Surrogate-model predictions

| crystal | method | remark | interfacial work of separation [J m⁻²] |
|---|---|---|---|
| face-centered cubic Al (110) on orthorhombic CaSnO3 (010) | surrogate r2SCAN+rVV10 | this method failed a lab check: work of separation | 2.3 |
| α-Tl (0001) on face-centered cubic Rh (100) | surrogate r2SCAN+rVV10 | - | 2.8 |
| cubic Laves phase MgCu2 (100) on face-centered cubic Rh (111) | surrogate r2SCAN+rVV10 | - | 3.6 |
| hexagonal NiSb (10-10) on delafossite PtCoO2 (0001) | surrogate r2SCAN+rVV10 | - | 3.5 |
| C2/c LaNbO4(22-1) on P2/c ZnWO4(110) | surrogate r2SCAN+rVV10 | - | 1.2 |
| body-centered cubic Ta (110) on L12 PaIr3 (100) | surrogate r2SCAN+rVV10 | - | 5.8 |
| monoclinic MoO2 (010) on hexagonal CuS (0001) | surrogate r2SCAN+rVV10 | - | 0.8 |
| hexagonal Ti2AlC (0001) on hexagonal close-packed Os (0001) | surrogate r2SCAN+rVV10 | - | 5.8 |
| Fm-3m Rh(110) on Pm-3n V3Sb(100) | surrogate r2SCAN+rVV10 | - | 5.7 |
| Ima2 Ba2In2O5(100) on I-42d AgInS2(101) | surrogate r2SCAN+rVV10 | - | 2 |
| P-3m1 Sb2Te(0001) on P42/mnm CoGa3(111) | surrogate r2SCAN+rVV10 | - | 1 |
| trigonal Zr5Te6 (11-20) on CsCl-type VTc (110) | surrogate r2SCAN+rVV10 | - | 2.8 |